Neural-network predictions for real and hypothetical materials.

When Y3Fe4Sn4Au12 (P4mm) is calculated with ML-DFT (r2SCAN), the plasma frequency is 3.50 eV.
When a (10-13) slab of Tb2ReAl3 (P63/mmc) is calculated with ML-DFT (r2SCAN), the work function Φ is 3.46 eV.
We ran ML-DFT (r2SCAN) on Al2GeSb2 (P-42m) and found that its mh* is 0.34 m_e.
When Y6Si6Sn5GeAu4 (Pmm2) is calculated with ML-DFT (r2SCAN), the formation energy is -0.59 eV/atom.
We ran ML-r2SCAN+rVV10 on a film of P-6m2 GaSe (0001) on P63/m LaBr3 (11-20) (remark: this method failed a lab check) and found that its W_sep is 0.13 J/m^2.
When amorphous Ga12Ge17Te71 is calculated with an ML model of a learned potential, the ρ is 5.32 g/cc.
We ran ML-r2SCAN+U on LuWO4 (I41/a) and found that its electron effective mass m* is 3.0 m_e.
We ran ML-r2SCAN with HSE06 band edges on the Mg3La/AlGaN2 (000-1) interface (remark: this method failed a lab check) and found that its Schottky barrier Φn is 1.48 eV.
We ran ML-r2SCAN with HSE06 band edges on a tungsten-on-niobium substitution (WNb) in columbite-type MgNb2O6 (remark: further charges may be stable) and found that its E(0/+) - E_VBM is 3.92 eV.
When Mn3FePd2 (P3m1) is calculated with ML-DFT (r2SCAN), the formation energy is -0.21 eV/atom.
We ran ML-DFT (r2SCAN) on a (010) slab of Fe5Ga (Cmmm) and found that its work function Φ is 4.62 eV.
We ran ML-DFT (r2SCAN) on a largely disordered IrTi/a-HfSiO4 stack, interfacial oxygen 2 nm⁻² (remark: a learned potential made the glass) and found that its unrelaxed work of adhesion is 2.82 J/m^2.
When Co6WBi (I-43m) is calculated with ML-DFT (r2SCAN), the estimated energy gap is 0.00 eV.
When the PtTe–ZrSe2 monolayer interface is calculated with ML-r2SCAN+rVV10 with HSE06 band edges (remark: this method failed a lab check), the Schottky barrier Φn is 0.24 eV.
When VNi3 on AlN(000-1) is calculated with ML-r2SCAN with HSE06 band edges (remark: this method failed a lab check), the Schottky barrier Φn is 2.49 eV.
We ran ML-DFT (r2SCAN) on Ba2GeMoRh (C2/c) and found that its plasma frequency is 2.30 eV.
We ran ML-hybrid DFT (HSE06) on a (010) slab of Ga4GeO8 (C2/m) (from the bulk band edges) and found that its ionization potential (IP) is 8.07 eV.
When a sulfur-on-gallium antisite defect (SGa) in InGaS3 (Cmc21) is calculated with ML-r2SCAN+rVV10 with HSE06 band edges (remark: further charges may be stable), the E(−/0) - E_VBM is 1.44 eV.
When a-Y0.7Si0.3ON0.43 on a WSe2 monolayer substrate is calculated with ML-r2SCAN with hybrid band edges (remark: a learned potential made the glass; this method failed a lab check), the ΔEc (Y0.7Si0.3O1N0.43 minus WSe2) is 2.35 eV.
When FrNa2Mn3CoF14 (I-4m2) is calculated with ML-r2SCAN+U, the formation energy is -2.83 eV/atom.
We ran ML-DFT (r2SCAN) on a dilute La impurity in Zr (P63/mmc) and found that its solution energy relative to the elemental solute is 0.73 eV.
We ran ML-r2SCAN+rVV10 with HSE06 band edges on Fm-3m Ca(100) on P6322 SrTa4O11(11-20) (remark: this method failed a lab check) and found that its Schottky barrier Φn is 0.47 eV.
We ran ML-DFT (r2SCAN) on SrMg2Hg9 (I41/amd) and found that its bulk modulus K is 43.6 GPa.
We ran ML-DFT (r2SCAN) on a (10-1) slab of PbGe5O12 (P2) and found that its surface energy γ is 1.22 J/m^2.
We ran ML-DFT (r2SCAN) on a (01-15) slab of Sb2Mo4CoAl (R-3m) and found that its work function Φ is 4.33 eV.
We ran ML-r2SCAN+U on MgFeO2 (Pmmn) and found that its shear elastic modulus is 90 GPa.
We ran ML-DFT (r2SCAN) on Nd3Fe4Sn4 (Immm) and found that its plasma frequency is 1.77 eV.
We ran an ML model of the study of adsorption in HSE06 (starting from r2SCAN's structures) on a (10-10) slab of UFe3Al2 (P-3m1) and found that its HSE06-calculated oxygen adsorption energy ΔE_O is -1.80 eV.
We ran ML-DFT (r2SCAN) on InTa3(PO4)6 (Pc) and found that its static relative permittivity is 9.5.
We ran ML-DFT (PBEsol) on a (311) slab of DyNiZn2 (Fm-3m) and found that its work function Φ is 3.46 eV.
When two-layer CoTe2Cl is calculated with ML-r2SCAN+rVV10 (remark: this method failed a lab check), the work of separation W_sep is 0.426 J/m^2.
We ran ML-r2SCAN+rVV10 on amorphous Nb65La28Hf7 oxide (remark: a learned potential made the glass) and found that its ρ is 5.35 g/cc.